Cu3Au (111)/1L-GeS
functional: ML-r2SCAN+rVV10
unrelaxed W_sep: 1.00 J m⁻²

HfSiS/1L-PdS2
functional: ML-r2SCAN+rVV10
unrelaxed W_sep: 0.29 J m⁻²